Properties predicted by machine learning (not calculations).

ML-r2SCAN predicts that Mg₃SbPt₂ (space group Cmmm) has an interband ε2 (5 eV) of 6.1.
ML-r2SCAN predicts that Cu₅Au₃ (space group P4/mmm) has an interband ε2 (5 eV) of 5.2.
ML-r2SCAN gives TmRu2Zn (space group P4/mmm) an interband ε2 (5 eV) of 10.
ML-r2SCAN predicts that Tm3Zr3SiGeO2 (space group Cmc21) has an interband ε2 (5 eV) of 7.1.
ML-r2SCAN predicts that Au₉Rh₆PtPd₂Zn₉ (space group P-62m) has an interband ε2 (5 eV) of 6.5.
ML-r²SCAN+rVV10 gives Ti₂Te₂SeS (space group P3m1) an interband ε2 (5 eV) of 7.8.
ML-r2SCAN gives HfSc₇O₄N₄ (space group Cmmm) an interband ε2 (5 eV) of 3.0.
ML-r2SCAN predicts that Y₆CS₅ (space group C2/m) has an interband ε2 (5 eV) of 4.6.